formula  symmetry  functional  remark  result
ordered In<sub>0.5</sub>Ga<sub>0.5</sub>Sb  I-42d  ML-r2SCAN+rVV10  -  α<sub>V</sub>/3 at 300 K 6.2 ppm/K
CsNpPuO6  Imma  ML-DFT (r2SCAN)  -  valence-band hole effective mass 6.4 mₑ
AuIr7  P2/c  ML-DFT (PBEsol)  -  ρ(300 K) 11.7 μΩ·cm
Zr in Au at 750 K  -  ML-DFT (r2SCAN)  -  grain boundary segregation free energy -0.18 eV
amorphous In52Zn30Ga18 oxide  -  ML-r2SCAN+rVV10  a learned potential made the glass  ΔE<sub>form</sub> -1.75 eV/atom
non-crystalline (SiO<sub>2</sub>)<sub>0.658</sub>(Ta<sub>2</sub>O<sub>5</sub>)<sub>0.29</sub>(WO<sub>3</sub>)<sub>0.052</sub>  -  ML-r2SCAN with HSE06's shift  a learned potential made the glass; this method failed a lab check  estimated Tauc band gap 4.90 eV
Br<sub>5</sub>Cs<sub>6</sub>F<sub>3</sub>H<sub>10</sub>Re<sub>3</sub>  Cc  ML-r2SCAN+rVV10  without LO-TO splitting  highest optical phonon frequency at Γ 2458 1/cm
V<sub>2</sub>C(110) covered by Ni(001)  -  ML-r2SCAN+rVV10  this method failed a lab check  work of separation (WoS) 4.64 J m-2